Estimated by a model fitted to DFT

When the Ba2HfS4 (110) [I4/mmm]/CuInSe2 (101) [I-42d] interface is calculated with ML-predicted r²SCAN+rVV10, the work of separation per unit area is 0.73 J/m^2.